ML-r2SCAN+U gives Cs4MnCl6 in No. 167 (temp. 300 K) a four phonon percent of heat carrying phonons scattering of 11.

ML-r2SCAN meta-GGA gives CaMg3O4 in No. 8 (temp. 300 K) a four phonon percent of heat carrying phonons scattering of 4.7.